Machine-learning estimates, not calculations

When Pm-3m Pd3Sn (110)/I4_1/a SrAu2O4 (110) is calculated with ML-r2SCAN+rVV10 (remark: this method failed a lab check: work of separation), the work of interfacial separation is 2.42 J/m2.
We ran ML-r2SCAN+rVV10 on Fm-3m YSe (100)/P6_322 Ni3N (10-11) and found that its work of interfacial separation is 2.46 J/m2.
We ran ML-r2SCAN+rVV10 on P-3m1 Mg3Sb2(0001) on Fddd RuGa2(001) and found that its work of interfacial separation is 1.72 J/m2.
We ran ML-r2SCAN+rVV10 on P-3m1 HfSe2(0001) on Fm-3m MgSe(100) and found that its work of interfacial separation is 0.27 J/m2.
We ran ML-r2SCAN+rVV10 on Fdd2 Y3Ge5(011) on Pm-3m ThRh3(100) and found that its work of interfacial separation is 4.58 J/m2.
We ran ML-r2SCAN+rVV10 on P6_3/mmc Pt2B (0001)/Fm-3m LiI (100) (remark: this method failed a lab check: work of separation) and found that its work of interfacial separation is 0.84 J/m2.
When P-62m Pd2Si (10-10)/Immm V3B4 (112) is calculated with ML-r2SCAN+rVV10, the work of interfacial separation is 3.17 J/m2.
We ran ML-r2SCAN+rVV10 on Fm-3m NbN (100)/R3c BiFeO3 (11-20) (remark: this method failed a lab check: work of separation) and found that its work of interfacial separation is 2.15 J/m2.